Neural-network predictions for materials that may not exist (not simulated directly):

- Ga2AsP(110)–MgB2 interface: ML-DFT-r2SCAN γ_int 0.79 J/m²
- c-BN(001)–Ni3B interface: ML-DFT-r2SCAN γ_int 4.10 J/m²
- Cd2SeTe(110)–SnP3 interface: ML-DFT-r2SCAN γ_int 0.60 J/m²
- VNi2Ga on InGaAs2(110): ML-DFT-r2SCAN γ_int 0.73 J/m²